Machine-learning estimates, not calculations

Pb (111)/V₃B₄ (112) interface by ML-estimated r2SCAN+rVV10 -> work of separation W_sep 1.88 J/m^2
Pm-3m TmTl(100) on Fm-3m La(100) by ML-estimated r2SCAN+rVV10 -> work of separation W_sep 2.43 J/m^2
Im-3m W(100) on Fm-3m LaTe(100) by ML-estimated r2SCAN+rVV10 -> work of separation W_sep 2.6 J/m^2
Cr (110)–ilmenite-structured MgTiO₃ (101̄4) interface by ML-estimated r2SCAN+rVV10 (remark: this method failed a lab check: a work of adhesion's change between two substrates) -> work of separation W_sep 1.84 J/m^2
Mo₂B (101)/Rb₂CaH₄ (001) interface by ML-estimated r2SCAN+rVV10 (remark: this method failed a lab check: work of separation) -> work of separation W_sep 0.92 J/m^2
Zr₃Te (100)/YB₂ (112̄0) interface by ML-estimated r2SCAN+rVV10 -> work of separation W_sep 3.19 J/m^2
Cmcm Pd3S(001) on Fm-3m TiN(100) by ML-estimated r2SCAN+rVV10 -> work of separation W_sep 1.82 J/m^2
Ir (100)/SrP (101̄0) interface by ML-estimated r2SCAN+rVV10 (remark: this method failed a lab check: work of separation) -> work of separation W_sep 3.31 J/m^2
V₂AlC (0001)/PtGeSe (010) interface by ML-estimated r2SCAN+rVV10 (remark: this method failed a lab check: work of separation) -> work of separation W_sep 3.06 J/m^2
Tl (0001)–TiSi₂ (010) (C49 type) interface by ML-estimated r2SCAN+rVV10 (remark: this method has passed no lab check, and failed one on pairs that react) -> work of separation W_sep 1.32 J/m^2
NdMg₂ (111)/PbI₂ (0001) interface by ML-estimated r2SCAN+rVV10 (remark: this method failed a lab check: work of separation) -> work of separation W_sep 0.93 J/m^2
NiTe₂ (0001)/PtSn₂ (111) interface by ML-estimated r2SCAN+rVV10 -> work of separation W_sep 0.7 J/m^2
PtIn₂ (110)/VRh₃ (110) interface by ML-estimated r2SCAN+rVV10 -> work of separation W_sep 3.44 J/m^2
Zr₃Si (110)/Ni₃Sn₄ (100) interface by ML-estimated r2SCAN+rVV10 -> work of separation W_sep 3.52 J/m^2
BaSnF₆ (101̄0)/SrCO₃ (101) interface by ML-estimated r2SCAN+rVV10 -> work of separation W_sep 0.39 J/m^2
FeGa₃ (101)/PtO₂ (010) interface by ML-estimated r2SCAN+rVV10 -> work of separation W_sep 4.02 J/m^2